Q: What does ML-PBEsol+SOC give for Li2AgHg in F-43m?
A: The room-temperature resistivity is 11.2 μΩ·cm.

Q: What does ML-r²SCAN give for Au3CdO in No. 71?
A: The room-temperature resistivity is 20.6 μΩ·cm.

Q: What does ML-r²SCAN give for IrPdP in No. 129?
A: The room-temperature resistivity is 18.8 μΩ·cm.

Task: estimate the ML-r²SCAN result for Sc4ZnN4 in No. 12.
Answer: room-temperature resistivity 28.7 μΩ·cm

Task: estimate the ML-r²SCAN result for ScPt3Al in No. 65.
Answer: room-temperature resistivity 14.2 μΩ·cm

Task: estimate the ML-r²SCAN result for SrPtAl2Si in No. 107.
Answer: room-temperature resistivity 17.1 μΩ·cm

Q: What does ML-r²SCAN give for SrY2MnN4 in Cmcm?
A: The room-temperature resistivity is 107 μΩ·cm.

Q: What does ML-r²SCAN give for Co3Ir5 in No. 65?
A: The room-temperature resistivity is 22.6 μΩ·cm.